{"formula": "BaCaGe5", "sg": "P42/mcm", "xc": "ML-DFT (r2SCAN)", "formation energy per atom [eV per atom]": -0.32}
{"formula": "SrAu2ZnSn", "sg": "I-4m2", "xc": "ML-DFT (r2SCAN)", "formation energy per atom [eV per atom]": -0.56}
{"formula": "(N2H5)(H2PO4)", "sg": "P212121", "xc": "ML-r2SCAN+rVV10", "formation energy per atom [eV per atom]": -1.14}
{"formula": "Ba2MgPd4Ga3", "sg": "P-4m2", "xc": "ML-DFT (r2SCAN)", "formation energy per atom [eV per atom]": -0.68}